Cu2InGaO4 (P-3m1, no. 164), F replacing O; ML-r2SCAN with HSE06 band edges (remark: further charges may be stable); transition level above valence band (+1/0) 1.8 eV